Surrogate-model predictions

[surrogate DFT-HSE06] Si, substitutional In dopant neighboring a Mn interstitial: binding energy of the complex (energy cost of separating the pair) for neutral pair from neutral constituents = 1.54 eV
[ML-predicted DFT-HSE06] alpha-Al2O3 (R-3c), Si on Al's site next to Sn on Al's site: binding energy of the complex (energy cost of separating the pair) for Fermi energy at the conduction band edge = 0.44 eV